Output of a DFT surrogate for possibly hypothetical materials (not first-principles results):

With ML-HSE06+SOC, we obtain for the Cd0.375Hg0.625Se/AlSb0.6875P0.3125 heterojunction, pseudomorphic on GaSb(001) (remark: this method failed a lab check) a valence band discontinuity ΔEv (positive if higher in Hg0.625Cd0.375Se) of -0.5 eV.
With ML-r2SCAN, we obtain for the (210) surface of Rb2Ba3Te2F4 (I4/mmm) an E_surf of 0.4 J/m².
With ML-r2SCAN+rVV10, we obtain for Rb3TlI4 (R-3m) an incompressibility of 14 GPa.
Calculations on InB2S4 (P2/m) with ML-r2SCAN yield an electronic dielectric permittivity εel (r2SCAN meta-GGA) of 6.4.
Calculations on P6/mmm ScB2(10-11) on Pm-3m Sr3BiN(110) with ML-r2SCAN+rVV10 with HSE06 band edges (remark: this method failed a lab check) yield a Schottky barrier height for electrons of 0.7 eV.
With ML-r2SCAN+rVV10, we obtain for PbSe4Te4 (P-3m1) a shear modulus of 15 GPa.
With ML-r2SCAN with HSE06 band edges, we obtain for V on Cu's site in CuHg2InS4 (Pmn21) (remark: further charges may be stable) an ε(+1/0) − Ev of 0.8 eV.
Calculations on Zr2ScTiPd2Pt2 (P-1) with ML-r2SCAN yield a heat of formation of -0.9 eV atom⁻¹.
Calculations on Hf3ZnC2Bi (C2/m) with ML-r2SCAN yield a shear modulus of 60 GPa.
Calculations on Ti6Ge2Sb (P-62m) with ML-r2SCAN yield a plasma frequency ωp of 2.0 eV.
Calculations on NpTaO6 (C2/m) with ML-r2SCAN and HSE06 yield an optical dielectric constant of 4.8.
Calculations on the GaSb0.625As0.375/Cd0.25Zn0.75Te heterojunction, pseudomorphic on In0.625Al0.375As(001) with ML-HSE06+SOC (remark: this method failed a lab check) yield a valence band discontinuity ΔEv (positive if higher in GaAs0.375Sb0.625) of 0.4 eV.
With ML-r2SCAN, we obtain for the (11-20) surface of Ca3Ag8In (R3m) an E_surf of 0.9 J/m².
Calculations on the (001) surface of Sc3In5S12 (P21/m) (from the bulk band edges) with ML-HSE06 yield an ionization energy of 7.0 eV.
With ML-r2SCAN+D4, we obtain for RbSrBr3 (Cmcm) a shear modulus of 8 GPa.
With ML-r2SCAN+rVV10, we obtain for monolayer InSe on ZrN(100) a work of separation without relaxation of 1.7 J/m².
With an ML model of a dielectric-dependent hybrid+SOC, we obtain for the PbTi0.75Hf0.25O3/Pb0.5Ca0.5SnO3 heterojunction, pseudomorphic on LaSc0.5In0.5O3(001) (remark: this method failed a lab check) a valence band discontinuity ΔEv (positive if higher in PbHf0.25Ti0.75O3) of 0.3 eV.
Calculations on amorphous Si59Al41 oxynitride with 16% N with ML-r2SCAN (remark: a learned potential made the glass) yield a formation energy per atom (ΔEf) of -2.6 eV atom⁻¹.
Calculations on AgMg(110) on Ni2B(101) (CuAl2 structure) with ML-r2SCAN+rVV10 (remark: this method failed a lab check) yield a work of separation of 3.0 J/m².
With ML-r2SCAN, we obtain for apatite-type Sr5V3O12F a low-frequency dielectric constant of 10.
With ML-r2SCAN with HSE06 band edges, we obtain for P on S's site in AgBS2 (I-42d) (in the growth that favours it most) (remark: further charges may be stable) a midgap formation energy of 1.1 eV.
With ML-r2SCAN, we obtain for amorphous Ti52Hf19B17Ta12 oxide (remark: a learned potential made the glass) a total dielectric constant (electronic + ionic) of 20.
Calculations on amorphous Au55Mg45 oxynitride with 24% N with an ML model of a learned potential yield a mass density (ρ) of 4.8 g cm⁻³.
With ML-HSE06 with spin-orbit coupling where it matters, averaged at 300 K, over all directions, we obtain for Mg7Cd3Se2S8 (P3m1) an average effective mass of holes with the HSE06 hybrid functional of 1.1 m0.